# Predictions of a model fitted to DFT for materials that may not exist

Crystal & Functional & Remark & Contact angle (CA) [°] \\
\hline
Mg(0001) on IrO2(101) (rutile structure) & ML-r²SCAN+rVV10 & this method failed a lab check & 0 \\
MgWO4(010) covered by TiAl(101) & ML-r²SCAN+rVV10 & this method failed a lab check & 112 \\
Cu(111) on Ni2Si(100) (Co2Si structure) & ML-r²SCAN+rVV10 & this method failed a lab check & 41 \\
zinc blende-structured BN(110) covered by Ga(010) & ML-r²SCAN+rVV10 & this method failed a lab check & 112 \\
Au(111) on YVO4(110) (zircon structure) & ML-r²SCAN+rVV10 & this method failed a lab check & 127 \\
MgF2(100) covered by Ti(0001) & ML-r²SCAN+rVV10 & this method failed a lab check & 124 \\
Au(111) on HfSi2(101) (C49 structure) & ML-r²SCAN+rVV10 & this method failed a lab check & 6 \\
La2SiO5(−101) covered by Re(0001) & ML-r²SCAN+rVV10 & this method failed a lab check & 127 \\
NbC(110) covered by Pt(001) & ML-r²SCAN+rVV10 & this method failed a lab check & 29 \\
Co(0001) on V2C(111) (ζ-Fe2N structure) & ML-r²SCAN+rVV10 & this method failed a lab check & 58 \\
Nb2O5(100) covered by Nb(110) & ML-r²SCAN+rVV10 & this method failed a lab check & 71 \\
Ti5Si3(10−10) covered by CuPd(110) & ML-r²SCAN+rVV10 & this method failed a lab check & 6 \\
CuPd(110) on HfO2(111) (baddeleyite structure) & ML-r²SCAN+rVV10 & this method failed a lab check & 112 \\
W(110) on Ta-ended TaN(0001) (ε-TaN structure) & ML-r²SCAN+rVV10 & this method failed a lab check & 43 \\
bixbyite-structured In2O3(110) covered by Sn(100) & ML-r²SCAN+rVV10 & this method failed a lab check & 30 \\
Ta2B(101) covered by Ir(111) & ML-r²SCAN+rVV10 & this method failed a lab check & 25 \\